Values estimated by a neural network for materials that may not exist (not first-principles results):

Crystal  Space group  System  Functional  Remark  Result
In0.9375Al0.0625As0.9375Sb0.0625/Hg0.125Zn0.375Cd0.5Se0.5625Te0.4375 interface, pseudomorphic on InAs(110)  -  -  ML-HSE06 + SOC  this method failed a lab check  hole barrier from In0.9375Al0.0625As0.9375Sb0.0625 into Hg0.125Zn0.375Cd0.5Se0.5625Te0.4375 0.4 eV
monolayer BiOBr/Rh (110)  -  -  ML-r2SCAN+rVV10  -  work of separation without relaxation 0.8 J m⁻²
Sn (100) in contact with KCl (001) (rock salt structure)  -  -  ML-r2SCAN+rVV10 with HSE06 band edges  -  φBn 3.2 eV
CoAl (110) in contact with ZrC (001) (rock salt structure)  -  -  ML-r2SCAN+rVV10  this method failed a lab check  work of separation (WoS) 2.6 J m⁻²
Nb2PbO6  R3m, No. 160  -  ML-r2SCAN, quasi-harmonic to first order  -  direction-averaged linear expansion coefficient αL(300 K) computed with the r2SCAN functional 6 ×10⁻⁶ K⁻¹
amorphous Si56B38Ti6 oxynitride with 19% N  -  -  ML-r2SCAN  a learned potential made the glass  static dielectric constant ε0 4.8
(01-11)-oriented Re2W2ScN4 surface  P-3m1, No. 164  -  ML-r2SCAN  -  vacuum work function 4.2 eV
ZnTiO3  R-3  Al on Zn's site, in the growth that favours it most  ML-r2SCAN with HSE06 band edges  further charges may be stable  formation energy with the Fermi level at midgap -0.5 eV
P-3m1 Ac2O3 (0001)/Cmcm KCuO2 (010)  -  -  ML-r2SCAN+rVV10  this method failed a lab check  work of interfacial separation 0.3 J m⁻²
(01-12)-oriented AuRbSi surface  P-3m1, No. 164  -  ML-LDA  -  surface energy σ 0.5 J m⁻²
Pnnm RuP2 (010)/I-42d CdGeAs2 (110)  -  -  ML-r2SCAN+rVV10  this method failed a lab check  work of interfacial separation 1.4 J m⁻²
Ru impurity in Ta at T = 550 K  -  -  ML-r2SCAN  -  ΔG_seg at grain boundaries -0.4 eV
amorphous Zn27.2Mg26.2O33.1N13.5  -  -  ML-r2SCAN+rVV10  a learned potential made the glass  E-modulus 107 GPa
In4Mn3Sr3Ba7Se19  Cm, No. 8  -  ML-r2SCAN+rVV10  without LO-TO splitting  ω_max(Γ) 254 1/cm
Ga2Ge2O7  C2/m, No. 12  -  ML-r2SCAN+rVV10  -  electron effective mass m* 0.3 m0
Fm-3m LiBr (100)/R-3m NaInSe2 (10-14)  -  -  ML-r2SCAN+rVV10  this method failed a lab check  work of interfacial separation 0.4 J m⁻²